Estimated by a model fitted to DFT

Compound, Symmetry, Case, Functional, Remark, Result
4H-silicon carbide, -, Si–Sn complex (Si_C–Sn_Si), ML-estimated HSE06, shallow levels aren't counted, transition level above valence band (+1/0) 0.58 eV
monoclinic zirconia, No. 14, Sr–vacancy complex (Sr_Zr–V_Zr), estimated HSE06, shallow levels aren't counted, transition level above valence band (0/-2) 1.56 eV
m-hafnium oxide, -, Y–N complex (Y_Hf–Nᵢ), ML-estimated HSE06, shallow levels aren't counted, transition level above valence band (+2/+1) 1.24 eV
wurtzite AlN, P63mc, Ta on Al's site next to interstitial N, ML-predicted HSE06, shallow levels aren't counted, transition level above valence band (+1/-1) 3.88 eV
ordered Hf₀.₅Zr₀.₅O₂, No. 7, "Ge–Si complex (Ge_Zr–Si_Hf), an ordered alloy", ML-estimated HSE06, shallow levels aren't counted, transition level above valence band (0/-2) 4.15 eV